Ca1 K2 Sb2 Sr1 [Pmc21, No. 26] | ML-r2SCAN+rVV10 | me* 0.3 m_e